Surrogate-model predictions for known or invented materials (not calculations)

K3TlTiO2F4 [I4mm]; ML-r²SCAN; ε_s: 18
Zn2Zr7O16 [R-3], Zn vacancy diffusion, ion charge: 2, path: the easiest; ML-r2SCAN on a learned potential's paths; diffusion energy barrier: 1.2 eV
Ba3SnGe2O8(0001) surface [P-3m1], from the bulk band edges; ML-HSE; VBM depth below vacuum: 4.1 eV
interface of Cd0.875Zn0.125Se with Ga0.5625In0.4375P, coherently strained to (001)-oriented AlAs0.125Sb0.875; ML-HSE06+SOC (remark: this method failed a lab check); CBO (In0.4375Ga0.5625P − Zn0.125Cd0.875Se): 0.2 eV
Ba7V4Ga2SiSe6S14 [P1], neutral missing S atom, sulfur-rich environment; ML-r²SCAN; E_form: 2.5 eV
Ir (111)/1L-HfSe2; ML-r2SCAN+rVV10; unrelaxed work of adhesion: 1.1 J m⁻²
ordered Sr0.75Ca0.25ScCF [P-1]; ML-r²SCAN; electron effective mass: 0.5 m₀
Hf2Ga/Ga2AsSb (110); ML-r2SCAN with HSE06 band edges (remark: this method failed a lab check); Schottky barrier Φ_n: 0.0 eV